Surrogate-model predictions for possibly hypothetical materials.

Ba2Zn3InAl4 (space group P-4m2) by ML-r2SCAN meta-GGA -> width of hyperbolic range 0.000 eV
Y4AlS3 (space group Cmmm) by ML-r²SCAN+rVV10 -> elastic constant (C66) 37.4 GPa